Estimated by a model fitted to DFT

hexagonal V₂AlC (0001) grown on chalcopyrite CaGeN₂ (110) was studied in surrogate r²SCAN+rVV10 (remark: this method failed a lab check: work of separation), where its work of separation (WoS) equals 2.99 J m⁻². hexagonal close-packed Os (0001) grown on rhombohedral TlSbTe₂ (101̄4) was studied in surrogate r²SCAN+rVV10 (remark: this method failed a lab check: work of separation), where its work of separation (WoS) equals 2.22 J m⁻². B2 NdCd (100) grown on cubic Co₂MnSi (211) was studied in surrogate r²SCAN+rVV10, where its work of separation (WoS) equals 3.46 J m⁻². monoclinic LuTaO₄ (010) grown on rhombohedral RbLuO₂ (101̄4) was studied in surrogate r²SCAN+rVV10, where its work of separation (WoS) equals 0.93 J m⁻². CrSi2-type NbGe₂ (0001) grown on face-centered cubic Au (110) was studied in surrogate r²SCAN+rVV10, where its work of separation (WoS) equals 2.58 J m⁻². Within surrogate r²SCAN+rVV10, the Mo (110)/LaAlO₃ (112̄0) (rhombohedral perovskite structure) interface (remark: this method failed a lab check: a work of adhesion's change between two substrates) is found to have an interfacial cleavage energy of 1.87 J m⁻². rutile-type RuO₂ (110) grown on cubic RuAl (110) was studied in surrogate r²SCAN+rVV10, where its work of separation (WoS) equals 3.07 J m⁻². rhombohedral Zr₃O (101̄1) grown on MgCu2-type ZrW₂ (100) was studied in surrogate r²SCAN+rVV10, where its work of separation (WoS) equals 4.49 J m⁻². Within surrogate r²SCAN+rVV10, rhombohedral perovskite LaCuO₃ (011̄2) grown on B2 NdCd (110) is found to have a work of separation (WoS) of 5.52 J m⁻². Within surrogate r²SCAN+rVV10, Fm-3m Ni(111) on P4/nmm TmOI(001) (remark: this method failed a lab check: work of separation) is found to have a work of separation (WoS) of 0.79 J m⁻². Within surrogate r²SCAN+rVV10, hexagonal Hf₃Al₃C₅ (0001) grown on orthorhombic TiGe₂ (010) is found to have a work of separation (WoS) of 2.34 J m⁻². Within surrogate r²SCAN+rVV10, the W (110)/Ta₂Si (112) (CuAl2 structure) interface (remark: this method has passed no lab check, and failed one on pairs that react) is found to have an interfacial cleavage energy of 4.84 J m⁻². Within surrogate r²SCAN+rVV10, I4/mmm In(001) on I41/amd Zr9S2(001) is found to have a work of separation (WoS) of 2.75 J m⁻². tetragonal Mo₃B₂ (110) grown on Mn5Si3-type Ti₅Si₃ (101̄0) was studied in surrogate r²SCAN+rVV10, where its work of separation (WoS) equals 5.6 J m⁻². Within surrogate r²SCAN+rVV10, cubic MgAg (110) grown on rhombohedral RbLaSe₂ (101̄4) (remark: this method failed a lab check: work of separation) is found to have a work of separation (WoS) of 0.74 J m⁻². C2/m Ni3Sn4(100) on P4/mmm CuAu(001) was studied in surrogate r²SCAN+rVV10, where its work of separation (WoS) equals 3.17 J m⁻². Fm-3m BaF2(111) on Fm-3m SnTe(100) was studied in surrogate r²SCAN+rVV10, where its work of separation (WoS) equals 0.28 J m⁻². cubic AlP (110) grown on NaCl-type LiI (100) was studied in surrogate r²SCAN+rVV10, where its work of separation (WoS) equals 0.33 J m⁻². face-centered cubic Rh (111) grown on cubic CdTe (100) was studied in surrogate r²SCAN+rVV10 (remark: this method failed a lab check: work of separation), where its work of separation (WoS) equals 1.86 J m⁻². Pnma Nb2C(011) on I-42d MgGeP2(001) was studied in surrogate r²SCAN+rVV10 (remark: this method failed a lab check: work of separation), where its work of separation (WoS) equals 2.61 J m⁻². Within surrogate r²SCAN+rVV10, cubic LaZn (110) grown on tetragonal TaAs (103) is found to have a work of separation (WoS) of 2.16 J m⁻². cubic TiRu (110) grown on cubic TaN (100) was studied in surrogate r²SCAN+rVV10, where its work of separation (WoS) equals 3.59 J m⁻². Within surrogate r²SCAN+rVV10, face-centered cubic Rh (110) grown on hexagonal GaS (0001) (remark: this method failed a lab check: work of separation) is found to have a work of separation (WoS) of 1.26 J m⁻². Within surrogate r²SCAN+rVV10, hexagonal close-packed Lu (101̄0) grown on CsCl-type HoRh (110) is found to have a work of separation (WoS) of 2.84 J m⁻².